Machine-learning estimates, not calculations

{"formula": "monoclinic HfO2", "sg": "P21/c", "case": "iodine at an oxygen site paired with a lithium atom at an interstitial site", "xc": "estimated HSE06", "remark": "shallow levels aren't counted", "thermodynamic charge transition level (+6/+4) from the valence band [eV]": 0.25}